A fitted model's guesses for real and hypothetical materials (not simulated directly):

Formula & Method & Predicted bandgap of the first layer [eV] \\
\hline
GaAs/Hg₀.₀₆₂₅Cd₀.₉₃₇₅S, pseudomorphic on In₀.₅Al₀.₅As₀.₅₆₂₅P₀.₄₃₇₅(001) & ML-HSE06 + spin-orbit coupling & 0.9 \\
Zn0.4375Mg0.5625S0.375Se0.625/Hg0.125Zn0.25Cd0.625S0.875Te0.125 on MgSe0.875Te0.125(001) & ML-HSE06 + spin-orbit coupling & 2.7 \\
In0.375Ga0.625As0.875P0.125/In0.75Al0.25P on GaAs(001) & ML-HSE06 + spin-orbit coupling & 1.0 \\
AlSb/In₀.₁₈₇₅Al₀.₈₁₂₅Sb, pseudomorphic on In₀.₃₇₅Al₀.₆₂₅Sb(001) & ML-HSE06 + spin-orbit coupling & 1.3 \\
In₀.₈₇₅Ga₀.₁₂₅As/Al₀.₁₂₅Ga₀.₈₇₅As₀.₁₈₇₅Sb₀.₈₁₂₅, pseudomorphic on ZnS₀.₁₈₇₅Se₀.₈₁₂₅(110) & ML-HSE06 + spin-orbit coupling & 0.36 \\
GaAs₀.₅₆₂₅P₀.₄₃₇₅/GaAs₀.₆₂₅P₀.₃₇₅, pseudomorphic on GaAs(110) & ML-HSE06 + spin-orbit coupling & 1.6 \\
In₀.₁₈₇₅Ga₀.₈₁₂₅As₀.₅₆₂₅P₀.₄₃₇₅/In₀.₀₆₂₅Al₀.₉₃₇₅As₀.₄₃₇₅P₀.₅₆₂₅, pseudomorphic on GaAs(001) & ML-HSE06 + spin-orbit coupling & 1.5 \\
Al₀.₂₅Ga₀.₇₅Sb/Al₀.₉₃₇₅Ga₀.₀₆₂₅As, pseudomorphic on GaAs(001) & ML-HSE06 + spin-orbit coupling & 0.53 \\
In₀.₈₁₂₅Ga₀.₁₈₇₅As/InAs₀.₃₇₅P₀.₆₂₅, pseudomorphic on In₀.₀₆₂₅Ga₀.₉₃₇₅As(001) & ML-HSE06 + spin-orbit coupling & 0.44 \\
InAs/In0.8125Al0.1875As0.75P0.25 on AlSb(110) & ML-HSE06 + spin-orbit coupling & 0.19 \\
GaSb/Al₀.₀₆₂₅Ga₀.₉₃₇₅As₀.₄₃₇₅Sb₀.₅₆₂₅, pseudomorphic on MgS₀.₃₇₅Se₀.₆₂₅(001) & ML-HSE06 + spin-orbit coupling & 0.6 \\
In0.375Ga0.625As/In0.1875Ga0.8125As on In0.1875Al0.8125Sb(001) & ML-HSE06 + spin-orbit coupling & 0.14 \\
InAs0.75Sb0.25/In0.4375Al0.5625Sb on InP(001) & ML-HSE06 + spin-orbit coupling & 0.12 \\
In₀.₀₆₂₅Ga₀.₉₃₇₅As₀.₂₅P₀.₇₅/GaP₀.₈₁₂₅Sb₀.₁₈₇₅, pseudomorphic on GaAs(001) & ML-HSE06 + spin-orbit coupling & 1.7 \\
Al0.75Ga0.25As/In0.4375Ga0.5625As0.8125P0.1875 on GaAs(001) & ML-HSE06 + spin-orbit coupling & 2.0 \\
Zn₀.₇₅Mg₀.₂₅Se/GaAs, pseudomorphic on Si(001) & ML-HSE06 + spin-orbit coupling & 2.2 \\
InAs₀.₄₃₇₅P₀.₅₆₂₅/In₀.₈₁₂₅Al₀.₁₈₇₅As₀.₂₅P₀.₇₅, pseudomorphic on InP(001) & ML-HSE06 + spin-orbit coupling & 0.9 \\
Si₀.₃₇₅Ge₀.₆₂₅/Si₀.₉₆₈₇₅Ge₀.₀₃₁₂₅, pseudomorphic on Si₀.₇₅Ge₀.₂₅(110) & ML-HSE06 + spin-orbit coupling & 0.7 \\
GaAs₀.₂₅Sb₀.₇₅/In₀.₁₈₇₅Ga₀.₈₁₂₅As₀.₅Sb₀.₅, pseudomorphic on InP(001) & ML-HSE06 + spin-orbit coupling & 0.6 \\
In₀.₈₁₂₅Al₀.₁₈₇₅As₀.₆₈₇₅P₀.₃₁₂₅/MgS₀.₂₅Se₀.₇₅, pseudomorphic on InP(001) & ML-HSE06 + spin-orbit coupling & 1.1 \\
GaSb/In₀.₅Ga₀.₅As₀.₆₂₅Sb₀.₃₇₅, pseudomorphic on InP(001) & ML-HSE06 + spin-orbit coupling & 0.7 \\
In0.75Ga0.25As0.75Sb0.25/Al0.1875Ga0.8125Sb on InP0.5Sb0.5(110) & ML-HSE06 + spin-orbit coupling & 0.09 \\
Hg₀.₃₇₅Cd₀.₆₂₅S/In₀.₈₁₂₅Ga₀.₁₈₇₅As, pseudomorphic on InAs(001) & ML-HSE06 + spin-orbit coupling & 1.1 \\
Zn₀.₆₈₇₅Cd₀.₃₁₂₅Se/Ge, pseudomorphic on Si(001) & ML-HSE06 + spin-orbit coupling & 1.7 \\